InAsP (P content 43.75%)/ZnCdSe (Zn content 43.75%) heterostructure, coherently strained to (001)-oriented GaSb; ML-HSE06 with spin–orbit coupling (remark: this method failed a lab check); hole barrier from the first layer into the second: 0.6 eV
(011)-oriented SbICl6 surface in P-1; ML-r2SCAN+rVV10; ionization energy: 7.5 eV
β-Al0.5In0.5GaO3/β-Al1.5In0.25Ga0.25O3 heterostructure, coherently strained to (−201)-oriented β-AlIn0.25Ga0.75O3; an ML model of a dielectric-dependent hybrid with spin–orbit coupling (remark: this method failed a lab check); electron barrier from the first layer into the second: 0.9 eV
TiSn2GeO6 in R3m; ML-DD-r2SCANH with spin-orbit coupling; estimated band gap: 2.9 eV
CaGa4S7 in Pmn21; ML-DFT-r2SCAN; electronic permittivity: 4.8
Ag2ScInO4 in P-3m1, point defect Sr_Ag; ML-DFT-HSE06 (remark: further charges may be stable); transition level above valence band (+1/0): 2.1 eV
Ru(0001) coating on WB(112) (α-MoB type); ML-r2SCAN+rVV10 (remark: this method failed a lab check); work of separation: 5.0 J/m²
InGaN (In content 12.5%)/InGaN (In content 6.25%) heterostructure, coherently strained to (10−10)-oriented In0.0625Ga0.9375N; ML-HSE06 with spin–orbit coupling (remark: this method failed a lab check); electron barrier from the first layer into the second: 0.1 eV
manganese (Mn) in Im-3m, single lanthanum impurity atom; ML-DFT-r2SCAN; heat of solution from its element: 2.4 eV
Ca5Ni2As in I4/mcm, neutral point defect V_As, As-rich; ML-DFT-r2SCAN; defect formation energy: 3.7 eV
potassium strontium vanadate (KSrVO4) in Pnma; ML-DFT-HSE06; estimated band gap: 5.5 eV
LaInO3/BaZr0.5Sn0.5O3 heterostructure, coherently strained to (001)-oriented CaZrO3; an ML model of a dielectric-dependent hybrid with spin–orbit coupling (remark: this method failed a lab check); electron barrier from the first layer into the second: 1.1 eV